Ag$_2$Cr$_2$O$_7$ (space group P$\bar{1}$), (10$\bar{1}$) facet by ML-DFT (r2SCAN) → surface energy 0.2 J/m2